Surrogate-model predictions

Crystal & Theory & Remark & Interfacial work of separation [J/m^2] \\
\hline
Im-3m Mo(100) on P63/mmc WSe2(0001) & surrogate r2SCAN+rVV10 & this method failed a lab check: work of separation & 1.34 \\
cubic V3Sb (111)/cubic Rh (111) & surrogate r2SCAN+rVV10 & - & 5.29 \\
hexagonal Os (10-11)/hexagonal Ta2AlC (0001) & surrogate r2SCAN+rVV10 & - & 6.92 \\
P-3m1 TiSe2(0001) on P6/mmm BaAg5(10-10) & surrogate r2SCAN+rVV10 & - & 1.33 \\
cubic Na (100)/cubic ZrC (100) & surrogate r2SCAN+rVV10 & - & 0.78 \\
Pbcn W2C(111) on P4/mbm YB4(001) & surrogate r2SCAN+rVV10 & - & 4.71 \\
hexagonal HfB2 (10-11)/orthorhombic BaI2 (101) & surrogate r2SCAN+rVV10 & this method failed a lab check: work of separation & 0.65 \\
cubic YAg (110)/cubic ScF3 (110) & surrogate r2SCAN+rVV10 & this method failed a lab check: work of separation & 0.99 \\